Machine-learning estimates, not calculations

estimated HSE06 run on monoclinic HfO2, nearest-neighbour pair of a single Zr atom replacing Hf and Ni substituting for Hf (remark: shallow levels aren't counted) finished: location of ε(-2/-3) above the valence band edge = 5.15 eV
ML-predicted HSE06 run on monoclinic ZrO2, calcium in place of one zirconium atom beside boron substituting for zirconium (remark: shallow levels aren't counted) finished: 0/-1 thermodynamic level (from VBM) = 1.01 eV